Neural-network predictions for materials that may not exist

Ca(111) on MgO(001) (rock salt structure) by ML-r2SCAN+rVV10 (remark: this method failed a lab check) -> Young contact angle θY 100 °
Y4MgTcAg2Pd2 in R-3 by ML-r²SCAN -> elastic constant C33 113 GPa
Zn₃Pd₄La in R3̄m, #166 by ML-r²SCAN -> minimum plasma frequency 3.82 eV
SiCH₂ in P3m1, #156 by ML-r²SCAN -> frequency of the highest longitudinal optical (LO) mode at the Γ point 3039 cm-1